| compound | symmetry | system | method | remark | result |
|---|---|---|---|---|---|
| Li3BS3 | Pnma | Cr on Li's site | ML-HSE06 | further charges may be stable | transition level above valence band (0/-1) 3.8 eV |
| orthorhombic Lu$_{7}$In$_{3}$O$_{2}$ (lutetium indium oxide) | No. 65 | (001) facet | ML-r2SCAN | - | work function 3.5 eV |